Approximate values: calculated results with some random noise added.

Property: segregation energy E_seg from the GaAs interior; system: the Al0.5Ga0.5As/GaAs(001) heterojunction with an interfacial Se_As defect (incorporated dose: 1.56x10^14 at/cm2); approximate DFT (r2SCAN) value: 0.02 eV.
With exchange and correlation described by approximate DFT (r2SCAN), the impurity energy at the interface relative to the Ge interior for Li in an interfacial interstitial site of the Ge-on-Si(111) heterostructure (incorporated dose: 1.95x10^14 at/cm2) is -0.09 eV.
Approximate DFT (r2SCAN) puts the impurity energy at the interface relative to the Ge interior for Ge on (111) Si with C substitution for either Ge or Si at the interface (incorporated dose: 0.65x10^14 at/cm2) at -0.29 eV.
The table lists the approximate hybrid DFT (HSE06) segregation energy E_seg from the GaN interior for the AlN/GaN(0001) heterojunction with an interfacial P_N defect (incorporated dose: 2.85x10^14 at/cm2) as about 0.02 eV.
With the approximate DFT (r2SCAN) functional, the impurity energy at the interface relative to the Ge interior for lead replacing germanium or silicon at the interface of Si0.5Ge0.5 grown on (001)-oriented germanium (incorporated dose: 0.78x10^14 at/cm2) (remark: the alloy is an ordered stand-in) works out to about 0.0 eV.
What does approximate hybrid DFT (HSE06) give for the segregation energy E_seg from the Al0.25Ga0.75N interior of a substitutional Fe impurity (Al or Ga site) at the Al0.25Ga0.75N/GaN(0001) interface (incorporated dose: 2.85x10^14 at/cm2)? 0.01 eV.
For Ge on (110) Si with Pb substitution for either Ge or Si at the interface (incorporated dose: 0.8x10^14 at/cm2), we find the approximate DFT (r2SCAN) impurity energy at the interface relative to the Si interior to be 0.05 eV.
Applied to the Si0.5Ge0.5/Si(110) heterojunction with P on an interfacial Ge or Si site (incorporated dose: 1.19x10^14 at/cm2) (remark: the alloy is an ordered stand-in), approximate DFT (r2SCAN) gives the impurity energy at the interface relative to the Si interior as 0.0 eV.
Checked the approximate hybrid DFT (HSE06) impurity energy at the interface relative to the Si interior for the Si0.5Ge0.5/Si(001) heterojunction with As on an interfacial Ge or Si site (incorporated dose: 1.69x10^14 at/cm2) (remark: the alloy is an ordered stand-in) and got -0.01 eV.
The approximate hybrid DFT (HSE06) prediction for the impurity energy at the interface relative to the Si interior of Na as an interstitial at the interface of Si0.5Ge0.5 on Si(001) (1.69×10¹⁴ per cm²) (remark: the alloy is an ordered stand-in) is -0.24 eV.
Based on approximate DFT (r2SCAN), the segregation energy E_seg from the GaAs interior for a substitutional Mn impurity (Al or Ga site) at the Al0.25Ga0.75As/GaAs(001) interface (incorporated dose: 1.56x10^14 at/cm2) is estimated at 0.03 eV.
Approximate DFT (r2SCAN) | a substitutional Si impurity (Ga or In site) at the In0.5Ga0.5P/GaAs(001) interface (incorporated dose: 1.56x10^14 at/cm2) | segregation energy E_seg from the GaAs interior | -0.2 eV
The approximate DFT (r2SCAN) data give the impurity energy at the interface relative to the Ge interior for tin replacing germanium or silicon at the interface of Si0.5Ge0.5 grown on (001)-oriented germanium (incorporated dose: 1.55x10^14 at/cm2) (remark: the alloy is an ordered stand-in) as -0.1 eV.
Note on boron replacing germanium or silicon at the interface of Si0.5Ge0.5 grown on (001)-oriented germanium (incorporated dose: 0.78x10^14 at/cm2) (remark: the alloy is an ordered stand-in): impurity energy at the interface relative to the Ge interior with approximate DFT (r2SCAN) is about 0.10 eV.
What does approximate DFT (r2SCAN) give for the impurity energy at the interface relative to the Si interior of Na as an interstitial at the interface of Si0.5Ge0.5 on Si(111) (1.95×10¹⁴ per cm²) (remark: the alloy is an ordered stand-in)? about -0.3 eV.
The entry for the In0.25Ga0.75N/GaN(0001) heterojunction with an interfacial O_N defect (incorporated dose: 2.85x10^14 at/cm2) records the approximate hybrid DFT (HSE06) segregation energy E_seg from the In0.25Ga0.75N interior as 0.01 eV.
Here the impurity energy at the interface relative to the Si interior for O as an interstitial at the interface of Ge on Si(001) (0.84×10¹⁴ per cm²) (remark: a nearly equal site gives another shift) is given by approximate DFT (r2SCAN) as about -0.10 eV.
